Estimates for ideal, clean interfaces

ML-r2SCAN+rVV10 run on RbLuO2 (10-14) covered by Pa (110) (remark: this method failed a lab check: work of separation) finished: work of interfacial separation = 1.66 J m⁻²
ML-r2SCAN+rVV10 run on Im-3m Cr(110) on I4/mmm Th2N2Te(103) (remark: this method failed a lab check: work of separation) finished: work of interfacial separation = 1.95 J m⁻²
ML-r2SCAN+rVV10 run on Cmce FeSi2(110) on P-6m2 GaSe(0001) finished: work of interfacial separation = 0.36 J m⁻²
ML-r2SCAN+rVV10 run on Mo2N (001) covered by ErSb (100) finished: work of interfacial separation = 2.72 J m⁻²
ML-r2SCAN+rVV10 run on C2/m Nb6C5(11-1) on P4/mmm FePt(101) finished: work of interfacial separation = 3.19 J m⁻²
ML-r2SCAN+rVV10 run on WTe2 (001) covered by Ni3B (001) finished: work of interfacial separation = 1.38 J m⁻²
ML-r2SCAN+rVV10 run on P21 HfZrO4(001) [ferroelectric hafnia (100)] on P4/mmm K2PdCl4(001) finished: work of interfacial separation = 0.24 J m⁻²
ML-r2SCAN+rVV10 run on ferroelectric orthorhombic HfO2 (110) covered by A15 W (110) (remark: this method failed a lab check: work of separation) finished: work of interfacial separation = 3.04 J m⁻²
ML-r2SCAN+rVV10 run on P63/mmc Hf3Al3C5(0001) on Fd-3m PrPt2(111) finished: work of interfacial separation = 3.37 J m⁻²
ML-r2SCAN+rVV10 run on SrS (100) covered by RbO (001) finished: work of interfacial separation = 0.19 J m⁻²
ML-r2SCAN+rVV10 run on RbLaS2 (10-14) covered by Ti (0001) (remark: this method failed a lab check: work of separation) finished: work of interfacial separation = 1.42 J m⁻²
ML-r2SCAN+rVV10 run on Nb2B3 (010) covered by MoC (10-10) finished: work of interfacial separation = 5.17 J m⁻²
ML-r2SCAN+rVV10 run on CdCN2 (11-20) covered by Nb5Si3 (100) (remark: this method failed a lab check: work of separation) finished: work of interfacial separation = 1.92 J m⁻²
ML-r2SCAN+rVV10 run on LaSF (001) covered by LaH2 (111) (remark: this method failed a lab check: work of separation) finished: work of interfacial separation = 1.09 J m⁻²
ML-r2SCAN+rVV10 run on IrO2 (100) with a V (110) overlayer (remark: this method has passed no lab check, and failed one on pairs that react) finished: work of separation (WoS) = 5.95 J m⁻²
ML-r2SCAN+rVV10 run on Zr-terminated CaZrO3 (010) with a Ni (111) overlayer (remark: this method failed a lab check: a work of adhesion's change between two substrates) finished: work of separation (WoS) = 1.62 J m⁻²